| Compound | Symmetry | Theory | K0 [GPa] |
|---|---|---|---|
| AgBe2GaSe4 | I-42m | ML-r²SCAN | 68 |